Al₂O₆PuTh (#5) by ML-r2SCAN+U => mean electron mass 8 m_e
SnH₅C₂NO₆ (#14) by ML-r2SCAN => mean electron mass 4 m_e
As₂₃Ga₇Ge₉Mg₇Te₅ (#136) by ML-r2SCAN+rVV10, without spin-orbit coupling, over all directions => mean electron mass 0.25 m_e
C₁₀H₇NO₂ (#2) by ML-r2SCAN+rVV10 => mean electron mass 6 m_e
Fe14CrTiO16 (Pmmm) by ML-r2SCAN+U => mean electron mass 2.0 m_e
ordered Cd₀.₆Zn₀.₄Te₀.₂Se₀.₈ (#44) by ML-r2SCAN => mean electron mass 0.11 m_e
Ga₂K₃Nb₃O₁₂ (#157) by ML-r2SCAN => mean electron mass 1.1 m_e
La7V9W2O39 (Imm2) by ML-r2SCAN => mean electron mass 8 m_e